formula & space group & method & result \\
\hline
BaMgTi2Pb6O12 & R-3m & ML-r²SCAN, quasi-harmonic to first order & mean linear thermal expansion at 300 K by r2SCAN 11.0 10⁻⁶/K \\
NiCoB2 & I-4m2 & ML-r²SCAN, quasi-harmonic to first order & mean linear thermal expansion at 300 K by r2SCAN 7.8 10⁻⁶/K \\
Ga3CuSb9 & P-3c1 & ML-r²SCAN & mean linear thermal expansion at 300 K 11.4 ppm/K \\
Hf2Mg3CN6 & P-1 & ML-r²SCAN, quasi-harmonic to first order & mean linear thermal expansion at 300 K by r2SCAN 8.8 10⁻⁶/K \\
Ti9Ge2PdRu2 & P-4m2 & ML-r²SCAN, quasi-harmonic to first order & mean linear thermal expansion at 300 K by r2SCAN 8.3 10⁻⁶/K \\
Mn2Rh3Au3 & C2/m & ML-r²SCAN & mean linear thermal expansion at 300 K 12.2 ppm/K \\
Zn2Sn11N16 & I-43d & ML-r²SCAN, quasi-harmonic to first order & mean linear thermal expansion at 300 K by r2SCAN 3.8 10⁻⁶/K \\
SiB2 & P6/mmm & ML-r²SCAN, quasi-harmonic to first order & mean linear thermal expansion at 300 K by r2SCAN 11.1 10⁻⁶/K \\
Co3In2Te2 & R-3m & ML-r²SCAN & mean linear thermal expansion at 300 K 16.8 ppm/K \\
LaY3SnSb3 & Cm & ML-r²SCAN & mean linear thermal expansion at 300 K 10.2 ppm/K \\
MgCoO2 & P63/mmc & ML-r²SCAN, quasi-harmonic to first order & mean linear thermal expansion at 300 K by r2SCAN 10.8 10⁻⁶/K \\
chalcopyrite BeGeN2 & - & ML-r²SCAN & mean linear thermal expansion at 300 K 3.9 ppm/K \\
SeO3 & R-3c & ML-r²SCAN & mean linear thermal expansion at 300 K 11.0 ppm/K \\
Co2MnGa & I4mm & ML-r²SCAN & mean linear thermal expansion at 300 K 12.5 ppm/K \\
GeSnTe2 & R3m & ML-r²SCAN+rVV10 & mean linear thermal expansion at 300 K 12.2 ppm/K \\
Ta2O5 & C2/c & ML-r²SCAN, quasi-harmonic to first order & mean linear thermal expansion at 300 K by r2SCAN 3.2 10⁻⁶/K \\